These calculated values have been blurred a little, so none is exact

[approximate HSE06] monoclinic hafnia, N_i–H_i (remark: H_i–N_i can rearrange into a lower defect; N_i can rearrange into a lower defect): pairing energy (H_i• + N_i•• ⇌ (H_i-N_i)•••, positive = bound) = -0.04 eV